Approximate values from a learned model for known or invented materials (not simulated directly).

When orthorhombic CsK2Mg3F9(010) (space group Cmcm) (from the bulk band edges) is calculated with ML-r²SCAN+rVV10, the ionization energy is 7.1 eV. We ran ML-HSE06 on a (021)-oriented surface of monoclinic zinc molybdate (ZnMoO4) (space group P2/c) (from the bulk band edges) and found that its ionization energy is 8.9 eV. We ran ML-HSE06 on the (0001) surface of Ba2MgBr6 (space group P-3m1) (from the bulk band edges) and found that its ionization energy is 7.2 eV. When orthorhombic AcAlS3(101) (space group Pnma) (from the bulk band edges) is calculated with ML-HSE06, the ionization energy is 6.5 eV. We ran ML-r²SCAN on a (100)-oriented surface of monoclinic lanthanum dititanate (La2Ti2O7) (space group P21) (from the bulk band edges) and found that its ionization energy is 6.0 eV. We ran ML-r²SCAN on monoclinic Bi3InMo2O12(100) (space group C2/c) (from the bulk band edges) and found that its ionization energy is 7.2 eV. We ran ML-r²SCAN on the (001) surface of Nd2Gd2Ge2Se2Cl2O13 (space group P-1) (from the bulk band edges) (remark: 4f levels left out) and found that its ionization energy is 7.3 eV. We ran ML-r²SCAN+rVV10 on the (110) surface of RbLi2(OH)3 (space group Pnnm) (from the bulk band edges) and found that its ionization energy is 4.9 eV. We ran ML-HSE06 on orthorhombic V8ZnCo3O24(111) (space group Pbcn) (from the bulk band edges) and found that its ionization energy is 8.3 eV. We ran ML-r²SCAN on a (010)-oriented surface of orthorhombic lead aluminate (PbAl2O4) (space group Ama2) (from the bulk band edges) and found that its ionization energy is 7.0 eV. We ran ML-HSE06 on trigonal NaCoCrF6(0001) (space group P-31c) (from the bulk band edges) and found that its ionization energy is 6.7 eV. We ran ML-HSE06 on orthorhombic Cs4ZnBi2(110) (space group C2221) (from the bulk band edges) and found that its ionization energy is 2.3 eV. We ran ML-HSE06 on the (013) surface of Ba2Y2S5 (space group P2/m) (from the bulk band edges) and found that its ionization energy is 5.2 eV. When the (100) surface of C10H14O2 (space group P21/c) (from the bulk band edges) is calculated with ML-HSE06, the ionization energy is 5.8 eV. We ran ML-HSE06 on rhombohedral Pr3ScO6(0001) (space group R-3) (from the bulk band edges) (remark: 4f levels left out) and found that its ionization energy is 4.8 eV. We ran ML-r²SCAN on trigonal AlCO4(01-11) (space group P-3) (from the bulk band edges) and found that its ionization energy is 8.0 eV. We ran ML-r²SCAN+rVV10 on monoclinic Ba2HfS4(010) (space group P21/m) (from the bulk band edges) and found that its ionization energy is 6.2 eV. We ran ML-r²SCAN on the (01-12) surface of LiGaGeO4 (space group R3) (from the bulk band edges) and found that its ionization energy is 7.8 eV. We ran ML-HSE06 on the (0001) surface of Ta2W2O11 (space group R-3m) (from the bulk band edges) and found that its ionization energy is 10.0 eV. When trigonal TbCuTe2(01-11) (space group P3m1) (from the bulk band edges) is calculated with ML-r²SCAN (remark: 4f levels left out), the ionization energy is 4.6 eV. We ran ML-HSE06 on monoclinic GaAlGeO5(100) (space group P21/c) (from the bulk band edges) and found that its ionization energy is 9.2 eV. When orthorhombic Mg3CaO4(001) (space group Pmmm) (from the bulk band edges) is calculated with ML-HSE06, the ionization energy is 5.4 eV. We ran ML-HSE06 on orthorhombic Ag2SeS3(100) (space group Cmc21) (from the bulk band edges) and found that its ionization energy is 6.0 eV. We ran ML-r²SCAN on orthorhombic Ga4CO4(010) (space group Cmc21) (from the bulk band edges) and found that its ionization energy is 7.5 eV. When monoclinic Ba8Li8FeSi4N14(100) (space group P21) (from the bulk band edges) is calculated with ML-HSE06, the ionization energy is 2.2 eV. We ran ML-HSE06 on the (100) surface of CdZn4Te5 (space group I-4m2) (from the bulk band edges) and found that its ionization energy is 5.6 eV. We ran ML-HSE06 on cubic B3AsO6(210) (space group Pa-3) (from the bulk band edges) and found that its ionization energy is 8.8 eV. When monoclinic Cs2AlOHF5(001) (space group P21/c) (from the bulk band edges) is calculated with ML-r²SCAN+rVV10, the ionization energy is 6.2 eV. We ran ML-HSE06 on a (110)-oriented surface of tetragonal cesium hydrosulfide (CsSH) (space group I4/m) (from the bulk band edges) and found that its ionization energy is 5.1 eV. When orthorhombic NaLiCuP(010) (space group Pmn21) (from the bulk band edges) is calculated with ML-r²SCAN+rVV10, the ionization energy is 2.3 eV. We ran ML-r²SCAN+rVV10 on orthorhombic Co(OH)2·H2O(110) (space group Pmc21) (from the bulk band edges) and found that its ionization energy is 4.5 eV. When rhombohedral RhNb3(PO4)6(0001) (space group R3) (from the bulk band edges) is calculated with ML-r²SCAN, the ionization energy is 8.0 eV.